The (01-12) surface of MgNi2O3 (P-3m1) was studied in ML-DFT-r2SCAN, where its IP equals 4.71 eV. The (10-14) surface of CsHf2N3 (R-3m) was studied in ML-r2SCAN+rVV10, where its IP equals 2.97 eV. Within ML-r2SCAN+rVV10, a (-111)-oriented surface of CaBiO2F (P-1) is found to have an IP of 5.42 eV. A (01-14)-oriented surface of lithium aluminum hexafluoride (P-3c1) was studied in ML-DFT-r2SCAN, where its IP equals 8.78 eV. Within ML-r2SCAN+rVV10, a (11-20)-oriented surface of Sb2TeSe2 (R-3m) is found to have an IP of 5.05 eV. Within ML-DFT-r2SCAN, the (321) surface of Si (I-43m) is found to have an IP of 5.04 eV. The (111) surface of Zn2SiO4 (P21/c) was studied in ML-DFT-r2SCAN, where its IP equals 7.07 eV. Within ML-DFT-r2SCAN, a (331)-oriented surface of Rb2Mn4PtO7 (Fm-3m) is found to have an IP of 2.73 eV. Within ML-DFT-r2SCAN, a (310)-oriented surface of CaGe2Se5 (Cmce) is found to have an IP of 5.76 eV. Within ML-DFT-r2SCAN, a (120)-oriented surface of Cs2HgH4 (Cm) is found to have an IP of 4.30 eV. The (11-20) surface of RbVF6 (R-3) was studied in ML-DFT-r2SCAN, where its IP equals 9.83 eV. Within ML-r2SCAN+rVV10, the (210) surface of YNp3Tl4Te6Se4 (P21/m) is found to have an IP of 4.82 eV. The (0001) surface of Fe2O3 (P63/mmc) was studied in ML-DFT-r2SCAN, where its IP equals 5.89 eV. Within ML-DFT-r2SCAN, a (1-10)-oriented surface of KIn3Sn2Ge3Se13 (P-1) is found to have an IP of 5.27 eV. The (10-14) surface of CuFe2O4 (R-3m) was studied in ML-r2SCAN+U+rVV10, where its IP equals 5.77 eV. The (11-20) surface of PbNd3Sn3TaO14 (P3121) was studied in ML-DFT-r2SCAN (remark: 4f levels left out), where its IP equals 5.79 eV. Within ML-DFT-r2SCAN, the (100) surface of Co2As2O7 (Cm) is found to have an IP of 6.55 eV. A (001)-oriented surface of Sr16Sn7TeO32 (P2/m) was studied in ML-DFT-r2SCAN, where its IP equals 3.40 eV. The (001) surface of PdSiS3 (C2/m) was studied in ML-r2SCAN+rVV10, where its IP equals 6.28 eV. A (100)-oriented surface of Cu2CdGeTe2S2 (C2) was studied in ML-DFT-r2SCAN, where its IP equals 4.86 eV. A (011)-oriented surface of BiZrO4 (P-1) was studied in ML-r2SCAN+rVV10, where its IP equals 6.14 eV. A (010)-oriented surface of NiGeSe3 (C2/m) was studied in ML-r2SCAN+rVV10, where its IP equals 5.72 eV. A (014)-oriented surface of Mg2ZrSn2Se8 (P2_12_12_1) was studied in ML-r2SCAN+rVV10, where its IP equals 5.90 eV. A (10-2)-oriented surface of In2GaAlO6 (P-1) was studied in ML-r2SCAN+rVV10, where its IP equals 6.65 eV. A (110)-oriented surface of Ca3Al2Si3O12 (Ia-3d) was studied in ML-r2SCAN+rVV10, where its IP equals 5.99 eV. The (10-2) surface of Na2Tl5Ag3Y2Hg2S14 (P21) was studied in ML-DFT-r2SCAN, where its IP equals 5.06 eV. A (100)-oriented surface of cobalt indate (Fd-3m) was studied in ML-r2SCAN+rVV10, where its IP equals 5.17 eV. A (10-10)-oriented surface of Cd3AlN3 (P6_3/m) was studied in ML-DFT-r2SCAN, where its IP equals 4.59 eV. Within ML-DFT-r2SCAN, a (10-11)-oriented surface of SrZrO2 (P6_3/mmc) is found to have an IP of 2.55 eV. Within ML-r2SCAN+U, a (112)-oriented surface of NiSbO(PO4)2 (Pnma) is found to have an IP of 8.11 eV. Within ML-DFT-r2SCAN, the (101) surface of CuV2S6 (P-1) is found to have an IP of 6.01 eV. A (103)-oriented surface of MgIn4GeP6 (P-42_1m) was studied in ML-DFT-r2SCAN, where its IP equals 5.40 eV.